Surrogate-model predictions

{"formula": "Pm-3m TmIn3(111) on P-6m2 MoP(0001)", "xc": "surrogate r2SCAN+rVV10", "work of interfacial separation [J/m^2]": 3.62}
{"formula": "SiTe₂(0001) with an InBi(001) overlayer", "xc": "surrogate r2SCAN+rVV10", "work of interfacial separation [J/m^2]": 0.35}
{"formula": "SiGe(110) with a Sb₂AsS₂(20-1) overlayer", "xc": "surrogate r2SCAN+rVV10", "work of interfacial separation [J/m^2]": 0.87}
{"formula": "TeO₃(01-12) with a CaBr₂(100) overlayer", "xc": "surrogate r2SCAN+rVV10", "work of interfacial separation [J/m^2]": 1.02}
{"formula": "Sr(0001) with a Nb₃Te(111) overlayer", "xc": "surrogate r2SCAN+rVV10", "work of interfacial separation [J/m^2]": 1.71}
{"formula": "CdAs₂(110) with a Zr₃O(0001) overlayer", "xc": "surrogate r2SCAN+rVV10", "remark": "this method failed a lab check: work of separation", "work of interfacial separation [J/m^2]": 2.84}
{"formula": "KCl(100) with a BaMoO₃(100) overlayer", "xc": "surrogate r2SCAN+rVV10", "remark": "this method failed a lab check: work of separation", "work of interfacial separation [J/m^2]": 0.54}
{"formula": "Cmcm Zr3AlN(001) on Pnma TiSi(001)", "xc": "surrogate r2SCAN+rVV10", "work of interfacial separation [J/m^2]": 2.94}